{"compound": "Al4 Ca1 O8 Zn1", "space_group": "P41", "method": "ML-HSE06 hybrid DFT", "electronic permittivity": 3.02}
{"compound": "I2 O5 P2", "space_group": "C2/m", "method": "ML-HSE06 hybrid DFT", "electronic permittivity": 3.40}
{"compound": "Ca1 O1 Rb1 S1 Zn1", "space_group": "C2/m", "method": "ML-r2SCAN meta-GGA", "electronic permittivity by r2SCAN": 4.14}
{"compound": "Ag3SbO4", "space_group": "P4122", "method": "ML-r2SCAN meta-GGA", "electronic permittivity by r2SCAN": 6.04}
{"compound": "C13H16BNO2", "space_group": "C2/c", "method": "ML-r2SCAN meta-GGA", "electronic permittivity": 2.73}
{"compound": "Al1 Ga1 P2 S8", "space_group": "P222", "method": "ML-r2SCAN meta-GGA", "electronic permittivity by r2SCAN": 3.79}
{"compound": "Ba2Zn3(PO4)2(TeO3)2", "space_group": "P21/c", "method": "ML-HSE06 hybrid DFT", "electronic permittivity": 3.14}
{"compound": "Ba1 Fe1 In1 O4", "space_group": "Cmc21", "method": "ML-r²SCANh", "electronic permittivity": 3.91}